Compound & Space group & System & Functional & Result \\
\hline
TiCuAg & Amm2 & (100) surface & ML-RPBE & RPBE-calculated carbon adsorption energy ΔE_C* 2.08 eV \\
B2 Mo2 Zr1(310) surface & P4/mbm, #127 & - & ML-r2SCAN & ΔE_F* (r2SCAN) -2.32 eV \\
Ba1 La4 Sb5(001) surface & Immm, #71 & - & an ML model of the study of adsorption in HSE06+D4 (starting from r2SCAN's structures) & HSE06-D4 adsorption energy of CO -0.76 eV \\
Co4 S6 Sn3 Te5 Y9(001) surface & P4/mmm, #123 & - & an ML model of the study of adsorption in HSE06 (starting from r2SCAN's structures) & E_ads(H) from HSE06 0.41 eV \\
Fe1 Sc3 Si3(010) surface & C2/m, #12 & - & ML-RPBE & RPBE-calculated hydrogen adsorption energy ΔE_H* -0.74 eV \\
Nb1 Pt1 Ta6(001) surface & Amm2, #38 & - & an ML model of the study of adsorption in HSE06+D4 (starting from r2SCAN's structures) & ΔE_H* (HSE06+D4) -1.25 eV \\
Fe5Ni6Ga & P63/m & (10-11) surface & ML-r2SCAN & ΔE_O* (r2SCAN) -0.83 eV \\
K4Rb4H3O & Cm & (10-1) surface & ML-RPBE & ΔE_ads(NH) at the RPBE level 0.58 eV \\